Estimated by a model fitted to DFT

At the estimated HSE06 hybrid DFT level, a Se-on-O substitution neighboring a Sc vacancy defect (Se_O–Vac_Sc) in cubic scandia (Ia-3) (remark: shallow levels aren't counted) shows a (0/+1) defect level above the top of the valence band of 2.25 eV.
According to ML-HSE06 hybrid DFT, W on B's site next to interstitial vanadium (V, which isn't a vacancy) in h-BN (P63/mmc) (remark: shallow levels aren't counted) has a (+2/+3) defect level above the top of the valence band of 1.18 eV.
According to ML-HSE06 hybrid DFT, a K interstitial neighboring a vanadium interstitial in cubic indium phosphide (F-43m) (remark: shallow levels aren't counted) has a (+3/+4) defect level above the top of the valence band of 0.03 eV.
At the estimated HSE06 hybrid DFT level, N on O's site next to interstitial Cl in bixbyite In2O3 (Ia-3) (remark: shallow levels aren't counted) shows a (0/+2) defect level above the top of the valence band of 1.35 eV.
At the ML-predicted HSE06 hybrid DFT level, a Cl-on-O substitution neighboring a K interstitial (Cl_O–K_i) in m-zirconium dioxide (remark: shallow levels aren't counted) shows a (+1/+2) defect level above the top of the valence band of 4.69 eV.
According to ML-HSE06 hybrid DFT, La on Al's site next to Sc on Al's site in wurtzite AlN (P63mc) (remark: shallow levels aren't counted) has a (-1/0) defect level above the top of the valence band of 5.53 eV.
At the surrogate HSE06 hybrid DFT level, a F interstitial neighboring a Fe interstitial (F_i–Fe_i) in wurtzite gallium nitride (remark: shallow levels aren't counted) shows a (+1/+2) defect level above the top of the valence band of 0.48 eV.
At the ML-predicted HSE06 hybrid DFT level, a F-on-As substitution neighboring a vanadium interstitial in cubic boron arsenide (F-43m) (remark: shallow levels aren't counted) shows a (+1/+2) defect level above the top of the valence band of 0.03 eV.
At the estimated HSE06 hybrid DFT level, a C-on-O substitution neighboring a native O interstitial (C_O–O_i) in alpha-aluminum oxide (R-3c) (remark: shallow levels aren't counted) shows a (+4/+6) defect level above the top of the valence band of 0.3 eV.
At the surrogate HSE06 hybrid DFT level, a Mg-on-Si substitution neighboring a Na interstitial (Mg_Si–Na_i) in alpha-quartz silica (remark: shallow levels aren't counted) shows a (-1/0) defect level above the top of the valence band of 2.1 eV.
At the estimated HSE06 hybrid DFT level, a Ca-on-Hf substitution neighboring a Ni interstitial (Ca_Hf–Ni_i) in baddeleyite-type hafnia (remark: shallow levels aren't counted) shows a (0/+1) defect level above the top of the valence band of 1.7 eV.
At the estimated HSE06 hybrid DFT level, Mg on Ge's site next to Sc on Ge's site in α-quartz GeO2 (P3121) (remark: shallow levels aren't counted) shows a (-2/-1) defect level above the top of the valence band of 3.61 eV.
According to ML-HSE06 hybrid DFT, an Al-on-Si substitution neighboring a Cu interstitial (Al_Si–Cu_i) in zircon (ZrSiO4) (remark: shallow levels aren't counted) has a (0/+1) defect level above the top of the valence band of 2.71 eV.
At the surrogate HSE06 hybrid DFT level, substitutional Co neighboring a lattice vacancy (Co_C–Vac_C) in cubic diamond (carbon) (remark: shallow levels aren't counted) shows a (0/+1) defect level above the top of the valence band of 1.43 eV.
According to ML-estimated HSE06 hybrid DFT, N on Ge's site next to O on Ge's site in diamond-cubic Ge (Fd-3m) (remark: shallow levels aren't counted) has a (-1/0) defect level above the top of the valence band of 0.68 eV.
According to ML-predicted HSE06 hybrid DFT, a Si-on-In substitution neighboring a W-on-In substitution (Si_In–W_In) in CuAu-type In0.5Ga0.5As (an ordered alloy) (remark: shallow levels aren't counted) has a (+2/+3) defect level above the top of the valence band of 0.05 eV.
At the ML-predicted HSE06 hybrid DFT level, an Al-on-Hf substitution neighboring a Mn-on-Zr substitution (Al_Hf–Mn_Zr) in monoclinic ordered Hf0.5Zr0.5O2 (Pc) (an ordered alloy) (remark: shallow levels aren't counted) shows a (-3/-2) defect level above the top of the valence band of 3 eV.
At the ML-HSE06 hybrid DFT level, a K-on-Sn substitution neighboring a Nb-on-Sn substitution (K_Sn–Nb_Sn) in rutile tin dioxide (P42/mnm) (remark: shallow levels aren't counted) shows a (0/+1) defect level above the top of the valence band of 0.43 eV.
According to ML-estimated HSE06 hybrid DFT, Al on Ga's site next to F on P's site in zinc-blende GaP (F-43m) (remark: shallow levels aren't counted) has a (0/+1) defect level above the top of the valence band of 1 eV.
According to ML-HSE06 hybrid DFT, a Ga-on-Si substitution neighboring a Se-on-C substitution (Ga_Si–Se_C) in 4H-silicon carbide (P63mc) (remark: shallow levels aren't counted) has a (-1/0) defect level above the top of the valence band of 3 eV.
According to ML-predicted HSE06 hybrid DFT, a C-on-Zn substitution neighboring a F-on-O substitution (C_Zn–F_O) in wurtzite zinc oxide (P63mc) (remark: shallow levels aren't counted) has a (+1/+3) defect level above the top of the valence band of 1.7 eV.
According to ML-predicted HSE06 hybrid DFT, a Ta-on-Ga substitution neighboring a native Ga interstitial (Ta_Ga–Ga_i) in monoclinic gallium(III) oxide (remark: shallow levels aren't counted) has a (+3/+5) defect level above the top of the valence band of 2.45 eV.
At the ML-estimated HSE06 hybrid DFT level, a W-on-Ti substitution neighboring a W-on-Ti substitution (W_Ti–W_Ti) in rutile titanium dioxide (P42/mnm) (remark: shallow levels aren't counted) shows a (-2/-1) defect level above the top of the valence band of 3.31 eV.
According to ML-HSE06 hybrid DFT, a Mg-on-Ga substitution neighboring a Re-on-Ga substitution (Mg_Ga–Re_Ga) in zinc-blende gallium arsenide (remark: shallow levels aren't counted) has a (-1/0) defect level above the top of the valence band of 0.91 eV.
According to ML-HSE06 hybrid DFT, N on F's site next to Zn on Ca's site in CaF2 (Fm-3m) (remark: shallow levels aren't counted) has a (-1/0) defect level above the top of the valence band of 3.75 eV.
According to surrogate HSE06 hybrid DFT, an Al-on-Zn substitution neighboring a Nb-on-Zn substitution (Al_Zn–Nb_Zn) in zinc-blende ZnS (F-43m) (remark: shallow levels aren't counted) has a (+1/+2) defect level above the top of the valence band of 2.12 eV.
According to surrogate HSE06 hybrid DFT, a F-on-As substitution neighboring an Al vacancy defect (F_As–Vac_Al) in cubic aluminum arsenide (remark: shallow levels aren't counted) has a (-1/0) defect level above the top of the valence band of 0.75 eV.
According to surrogate HSE06 hybrid DFT, N on the Si site neighboring a Na-on-Si substitution (N_Si–Na_Si) in β-silicon nitride (remark: shallow levels aren't counted) has a (-3/-2) defect level above the top of the valence band of 3.21 eV.
According to estimated HSE06 hybrid DFT, a Br-on-Se substitution neighboring a Sn-on-W substitution (Br_Se–Sn_W) in 2H-tungsten diselenide (P63/mmc) (remark: shallow levels aren't counted) has a (-1/0) defect level above the top of the valence band of 0.26 eV.
According to estimated HSE06 hybrid DFT, a Ga-on-Mo substitution neighboring a Li-on-Mo substitution (Ga_Mo–Li_Mo) in 2H-molybdenum disulphide (P63/mmc) (remark: shallow levels aren't counted) has a (-2/-1) defect level above the top of the valence band of 0.56 eV.
According to ML-estimated HSE06 hybrid DFT, a B-on-W substitution neighboring a C interstitial (B_W–C_i) in 2H-tungsten disulfide (P63/mmc) (remark: shallow levels aren't counted) has a (-1/+1) defect level above the top of the valence band of 0.14 eV.
According to estimated HSE06 hybrid DFT, a Ca-on-La substitution neighboring a Cl interstitial (Ca_La–Cl_i) in rhombohedral LAO (remark: shallow levels aren't counted) has a (-2/-1) defect level above the top of the valence band of 3.44 eV.